Estimates, from a fitted model

For each compound: ML-estimated Debye θ [K]; ML-estimated volume per atom [Å³]
Mn3In7 (Im-3m) is 239 20.5
La14MnAl2Ni15 is 201 21.3
Nb5.38Fe7.62 is 427 13.73
Ta2V3.41Si0.59 is 370 14.95
LuCdNi4 is 314 14.18
Mn2Sb0.94Ge0.06 is 242 17.69
LaPd2 (Fd-3m, no. 227) is 217 19.60
Si3Au2 is 286 17.34
GdI13 is 97.9 44.9
FeSrS3 (R-3c, no. 167) is 287 21.5
C4MnNd2 is 371 14.26
GdZnNO (Pca2_1, no. 29) is 377 13.71
Eu3Ir4In4 is 190 22.1
Ce2Mg0.01Re2.99Si5 is 313 17.43
Sr5Ga4Bi5 (P4nc, no. 104) is 170 31.6
Hf2AlN (P63/mmc) is 422 15.43
La2GaPt2 is 196 23.0
La2Ir2O7 (Fd-3m) is 402 12.77
Ni0.66Co0.34 is 462 10.93
K2Ni3Te4 is 156 27.2
AgSb2Pd (P4/nmm, no. 129) is 204 21.4
YOs4Si12 is 510 14.58
Lu0.3Sc0.7MnSi is 427 16.43
MnH9C3O4Br2 is 247 11.93